Machine-learning estimates, not calculations

## HfZrO4 [Pc], complex of one Ta atom in place of a host Zr atom and Be at a site normally held by Zr at nearest-neighbour separation, an ordered alloy
ML-estimated HSE06 results
remark: shallow levels aren't counted
+2/+1 level below the conduction band minimum: 4.85 eV

## cubic Sc2O3 [Ia-3], Ta on Sc's site next to interstitial C
estimated HSE06 results
remark: shallow levels aren't counted
+2/0 thermodynamic level below the CBM: 2.54 eV

## 2H-MoS2 [P63/mmc], F on S's site next to interstitial Cu
surrogate HSE06 results
remark: shallow levels aren't counted
energy of the +2/+1 transition below the conduction band bottom: 1.34 eV

## theta-Al2O3 [C2/m], In at an Al site paired with N replacing an O atom
surrogate HSE06 results
remark: shallow levels aren't counted
energy of the 0/-1 transition below the conduction band bottom: 4 eV

## silicon, Ag on Si's site next to interstitial F
estimated HSE06 results
remark: shallow levels aren't counted
energy of the +1/0 transition below the conduction band bottom: 0.7 eV

## wurtzite GaN [P63mc], arsenic atom occupying a gallium site next to zirconium at a gallium site
surrogate HSE06 results
remark: shallow levels aren't counted
distance of the +3/+1 level below the conduction band: 1.32 eV

## CuAu-I ordered InGaAs2 [P-4m2], complex of a single Hf atom replacing Ga and one Mo atom in place of a host Ga atom at nearest-neighbour separation, an ordered alloy
ML-estimated HSE06 results
remark: shallow levels aren't counted
CBM-referenced depth of ε(+2/+1): 0.38 eV

## monoclinic HfO2, interstitial Cu atom with one Al atom in place of a host Hf atom as its nearest neighbour
surrogate HSE06 results
remark: shallow levels aren't counted
CBM-referenced depth of ε(+1/0): 2.82 eV